- tetragonal ScMnTeAs$_{2}$S [P4$_{2}$/m, tetragonal]: ML-r2SCAN, quasi-harmonic to first order direction-averaged linear expansion coefficient α$_{L}$(300 K) computed with the r2SCAN functional 14 ppm/°C
- monoclinic K$_{4}$SiO$_{4}$ [P2$_{1}$/c, monoclinic]: ML-r2SCANh high-frequency dielectric constant ε$_{∞}$ 2.4